Properties predicted by machine learning for real and hypothetical materials (not simulated directly).

triclinic Ag3K2FrSb2 in P-1, triclinic by ML-r2SCAN+rVV10 and r2SCAN => hole-polaron binding energy Eb 21 meV
Li3LaFe4O12 in Im-3m by ML-r2SCAN+U => D(EF) 0.12 per eV per atom